These calculated values have been blurred a little, so none is exact

* C in Fd$\bar{3}$m, #227, $\mathrm{Ge_{C}}$–$\mathrm{N_{C}}$ complex: approximate HSE06 (0/1+) charge transition level above the VBM 3.68 eV
* monoclinic ZrO$_{2}$ in P2$_{1}$/c, #14, $\mathrm{Ca_{Zr}}$–$\mathrm{Sr_{Zr}}$ complex: approximate HSE06 (remark: the host may rearrange around Ca_Zr–Sr_Zr(0); the host may rearrange around Ca_Zr(0); the host may rearrange around Sr_Zr(0)) binding energy E$_{b}$ for $\mathrm{Ca_{Zr}}$[0] + $\mathrm{Sr_{Zr}}$[0] -> ($\mathrm{Ca_{Zr}}$-$\mathrm{Sr_{Zr}}$)[0] (energy cost of separating the pair) 1.36 eV
* wurtzite GaN, $\mathrm{Cd_{Ga}}$–$\mathrm{V_{N}}$ complex: approximate HSE06 (0/2+) charge transition level above the VBM 0.74 eV
* baddeleyite-type HfO$_{2}$, $\mathrm{V_{Hf}}$–$\mathrm{V_{O}}$ complex: approximate HSE06 (remark: v_Hf(-4) may not be converged) binding energy E$_{b}$ for $\mathrm{V_{Hf}}$[4-] + $\mathrm{V_{O}}$[1+] -> ($\mathrm{V_{Hf}}$-$\mathrm{V_{O}}$)[3-] (energy cost of separating the pair) 1.77 eV
* wurtzite AlN in P6$_{3}$mc, #186, $\mathrm{Si_{Al}}$–$\mathrm{V_{Al}}$ complex: approximate HSE06 (remark: v_Al can rearrange into a lower defect) binding energy E$_{b}$ for $\mathrm{Si_{Al}}$[1+] + $\mathrm{V_{Al}}$[1+] -> ($\mathrm{Si_{Al}}$-$\mathrm{V_{Al}}$)[2+] (energy cost of separating the pair) -0.04 eV
* diamond cubic Si in Fd$\bar{3}$m, #227, $\mathrm{Au_{Si}}$–$\mathrm{C_{i}}$ complex: approximate HSE06 (remark: Au_Si–C_i can rearrange into a lower defect) binding energy E$_{b}$ for $\mathrm{Au_{Si}}$[0] + $\mathrm{C_{i}}$[0] -> ($\mathrm{Au_{Si}}$-$\mathrm{C_{i}}$)[0] (energy cost of separating the pair) 1.95 eV
* wurtzite ZnO in P63mc, Ag on Zn's site next to Na on Zn's site: approximate HSE06 (2-/1-) charge transition level above the VBM 1.55 eV
* TiO$_{2}$ in P4$_{2}$/mnm, #136, diffusion of Ti-site Ge via Ti vacancies, rutile, 4- charge state: approximate r2SCAN migration energy along [0 0 1] 1.86 eV